Formula; Symmetry; Case; Method; Result
ZnMg2N2; P-3m1; Zn and Mg on each other's sites, charge: 0; ML-r2SCAN; energy to exchange two nearby atoms 0.6 eV
As3 Ca2 Cu1 Zn2; P6_3/mmc, #194; -; ML-r²SCAN+rVV10; formation energy -0.9 eV/atom